Crystal & Symmetry & System & Theory & Remark & Result \\
\hline
SnMgN$_{2}$ & I-42d & Mo at the Mg position (MoMg) & ML-r2SCAN with HSE06 band edges & further charges may be stable & ε(1+/0) − E$_{v}$ 2.26 eV \\
BaZrSi3B9 & P4/mmm & - & ML-r²SCAN & - & plasma frequency ω$_{p}$ 3.91 eV \\
CdTeO$_{4}$·H$_{2}$O & P2$_{1}$/c & at 300 K & ML-r²SCAN & - & k$_{L}$ (no isotope scattering) 3.01 W/m·K \\
Ge3As2Te6 & Cm & - & ML-GW (G₀W₀@r2SCAN) & - & estimated E$_{gap}$ 0.44 eV \\
Si0.59375Ge0.40625/Si0.78125Ge0.21875 on In0.375Ga0.625As(001) & - & - & ML-HSE06 + spin-orbit coupling & this method failed a lab check & CBO (second layer relative to the first layer) -0.12 eV \\
Mg6AlGa3O12 & Pnnm & - & ML-r2SCAN+rVV10 & - & bulk elastic modulus 172 GPa \\
LiBr(100) [Fm-3m] grown on CuGaS$_{2}$(103) [I-42d] & - & - & ML-r2SCAN+rVV10 with HSE06 band edges & - & VBO (film relative to the substrate) -1.86 eV \\
Pt3Si on AlGaN2(10-10) & - & - & ML-r²SCAN & - & interfacial energy 1.21 J/m^2 \\
Cr(110)/LaOCl(001) (matlockite structure) interface & - & - & ML-r2SCAN+rVV10 & this method failed a lab check & interfacial cleavage energy 0.74 J/m^2 \\
a-Tm$_{0.7}$Al$_{0.3}$O$_{0.91}$N$_{0.39}$–GaN interface & - & - & ML-r2SCAN with hybrid band edges & a learned potential made the glass; this method failed a lab check; 4f levels left out & CBO (insulator relative to the semiconductor) 1.21 eV \\
Ni$_{4}$Th$_{3}$Sb$_{4}$ & I-42m & Ti at the Sb position (TiSb) & ML-r2SCAN+rVV10 with HSE06 band edges & further charges may be stable & acceptor ionization energy (0/1-) 0.29 eV \\
junction between Ga$_{0.9375}$In$_{0.0625}$Sb and Ga$_{0.75}$Al$_{0.25}$Sb grown on AlSb(001) & - & - & ML-HSE06 + spin-orbit coupling & this method failed a lab check & CBO (second layer relative to the first layer) 0.26 eV \\
melt-quenched amorphous Ge$_{0.07}$As$_{0.15}$Te$_{0.51}$Se$_{0.27}$ & - & - & ML-r2SCAN+D3 & a learned potential made the glass & estimated band gap excluding tail states 1.12 eV \\
Pm-3m NdZn(100) on C2/c LiTa3O8(110) & - & - & ML-r2SCAN+rVV10 & this method failed a lab check & work of separation (WoS) 2.05 J/m^2 \\
PdPt3S4 & P42/m & Gd on Pd's site & ML-HSE & further charges may be stable; 4f levels left out & acceptor ionization energy (0/1-) 1.23 eV \\
Ba2FeIO6 & C2/m & - & ML-r2SCAN+U & - & hole effective mass m$_{p}$* 1.46 m_e \\
melt-quenched amorphous Se$_{0.6}$Sn$_{0.4}$ & - & - & ML-r²SCAN & a learned potential made the glass & dielectric constant κ (static) 27.9 \\
Rh$_{15}$La$_{5}$B$_{4}$ & P4/mmm & - & ML-r²SCAN & - & plasma frequency ω$_{p}$ 3.39 eV \\
Zr$_{2}$HfN$_{3}$ & P-3m1 & - & ML-r²SCAN & - & heat of formation -1.93 eV per atom \\
RhNi$_{2}$Mg$_{3}$ & Fd-3m & - & ML-r²SCAN & - & bulk resistivity at room temperature 14.9 uOhm cm \\
Ga$_{2}$In$_{3}$Ti$_{9}$HfSe$_{24}$ & R3m & - & ML-r²SCAN & - & heat of formation -1.14 eV per atom \\
Ba$_{2}$GeSe$_{4}$ & Cccm & - & ML-r2SCAN and r2SCAN+rVV10 & - & ε(0) 11.3 \\
TlPb2Cl5 & I4/mcm & - & ML-r2SCAN+rVV10 & - & hole effective mass m$_{p}$* 1.85 m_e \\
melt-quenched amorphous TiSrO$_{x}$N$_{y}$ (Ti:Sr = 61:39, O:N = 32:68) & - & - & ML-r2SCAN+rVV10 & a learned potential made the glass & mass density (ρ) 4.19 g/cm^3 \\